Estimated by a model fitted to DFT

| crystal | space group | case | method | remark | result |
|---|---|---|---|---|---|
| rutile SnO2 | - | In_Sn-Fe_i complex | surrogate HSE06 | - | pair binding energy (In_Sn(-1) + Fe_i(+1) → In_Sn–Fe_i(0)) 0.69 eV |
| HfO2 | Pca21 | single N atom replacing O with a vacancy on the O sublattice as its nearest neighbour | ML-estimated HSE06 | shallow levels aren't counted | ε(0/-1) − E_V 4.17 eV |
| fluorite CaF2 | - | magnesium atom occupying a calcium site next to nitrogen replacing a fluorine atom | ML-estimated HSE06 | - | binding energy for Mg_Ca(0) + N_F(+1) → Mg_Ca–N_F(+1) 0.61 eV |
| MgO | Fm-3m | nearest-neighbor pair of an O_i interstitial and In on the Mg site | estimated HSE06 | shallow levels aren't counted | transition level above valence band (+2/+1) 0.22 eV |
| 4H-SiC | P63mc | nearest-neighbour configuration of Sc on the Si sublattice and one N atom in an interstitial position | ML-estimated HSE06 | shallow levels aren't counted | transition level above valence band (0/-1) 1.58 eV |
| zinc-blende CdTe | - | interstitial F atom next to the Mo-on-Cd substitution | ML-estimated HSE06 | shallow levels aren't counted | position of the +1/0 level above the VBM 0.04 eV |
| bixbyite In2O3 | - | complex of a Li interstitial and an O atom at an interstitial site | surrogate HSE06 | - | complex binding energy, Li_i(+1) + O_i(+1) → Li_i–O_i(+2) -0.2 eV |
| α-Al2O3 | - | zinc in place of one aluminum atom paired with interstitial carbon | ML-estimated HSE06 | - | binding energy (positive if they attract) (between neutral defects) 3.79 eV |